1. cubic AgCl(100) on a monoclinic V2O5(001) substrate: ML-r2SCAN+rVV10 with HSE06 band edges electron barrier from the substrate into the film 1.60 eV
2. trigonal CaI2(0001) on a trigonal La2O2S(01-11) substrate: ML-r2SCAN+rVV10 with HSE06 band edges electron barrier from the substrate into the film -1.14 eV
3. rhombohedral TlErS2(0001) on an orthorhombic CaSc2O4(001) substrate: ML-r2SCAN+rVV10 with HSE06 band edges (remark: 4f levels left out) electron barrier from the substrate into the film -0.74 eV
4. trigonal MgBr2(0001) on a tetragonal BaS3(101) substrate: ML-r2SCAN+rVV10 with HSE06 band edges electron barrier from the substrate into the film 0.09 eV
5. orthorhombic Ta3N5(001) on a tetragonal Bi2OS2(001) substrate: ML-r2SCAN+rVV10 with HSE06 band edges electron barrier from the substrate into the film 1.53 eV
6. tetragonal BaTiO3(100) on a tetragonal ZrO2(100) substrate: ML-r2SCAN+rVV10 with HSE06 band edges electron barrier from the substrate into the film -1.90 eV
7. TiO2(100) [P4_2/mnm] on a rhombohedral CaPtF6(01-12) substrate: ML-r2SCAN+rVV10 with HSE06 band edges electron barrier from the substrate into the film -0.27 eV
8. rhombohedral Al2O3(0001) on an apatite Ca5P3O12F(11-20) substrate: ML-r2SCAN+rVV10 with HSE06 band edges electron barrier from the substrate into the film 0.91 eV